{"formula": "Sc2S3", "sg": "P-1", "xc": "ML-r²SCAN", "electronic contribution to the dielectric constant": 7.1}
{"formula": "Hf3Al2N", "sg": "P4132", "xc": "ML-GGA-PBEsol", "ρ(300 K) [uOhm cm]": 108}
{"formula": "Zn3Pt13 intermetallic", "sg": "Amm2", "xc": "ML-r²SCAN", "plasma frequency [eV]": 4.4}
{"formula": "YAl", "sg": "Pm-3m", "xc": "ML-GGA-PBEsol", "ρ(300 K) [uOhm cm]": 22}
{"formula": "single-layer GeSe in contact with NiSi2(110)", "xc": "ML-r²SCAN+rVV10", "unrelaxed work of adhesion [J/m²]": 0.7}
{"formula": "amorphous Si–Mg–Ti–O (18.4 at.% Si, 17.6 at.% Mg, 3.1 at.% Ti and 60.8 at.% O)", "xc": "ML-r²SCAN", "remark": "a learned potential made the glass", "formation energy [eV atom⁻¹]": -2.9}
{"formula": "Na2UNb2O7 (sodium uranium niobium oxide)", "sg": "I4/mmm", "case": "(0 0 1) facet", "xc": "ML-r²SCAN", "WF [eV]": 1.8}
{"formula": "InAs0.9375P0.0625/InAs0.5625P0.4375 heterostructure grown on GaAs(001)", "xc": "ML-HSE06 with spin–orbit coupling", "remark": "this method failed a lab check", "valence-band edge of InAs0.9375P0.0625 above that of InAs0.5625P0.4375 [eV]": 0.2}
{"formula": "Ba4Sr6Sn5O20 (barium strontium tin oxide)", "sg": "C2/m", "case": "Sn_Sr", "xc": "ML-r²SCAN+rVV10 with HSE06 band edges", "remark": "further charges may be stable", "(+/0) level relative to the valence band maximum [eV]": 2.5}
{"formula": "Ca-doped Ti at 550 K", "xc": "ML-r²SCAN", "grain boundary segregation free energy [eV]": -0.3}
{"formula": "MgSc2Se4", "sg": "I-42d", "case": "(114) surface, from the bulk band edges", "xc": "ML-r²SCAN+rVV10", "ionization energy [eV]": 5.8}
{"formula": "Mo2N/ZnO(0001) Schottky contact", "xc": "ML-r²SCAN", "interfacial energy γ [J/m²]": 0.2}